Crystal; Functional; Schottky barrier to the conduction band [eV]
Pt(001)/KMgF3(110); ML-r2SCAN+rVV10 with HSE06 band edges; 4.38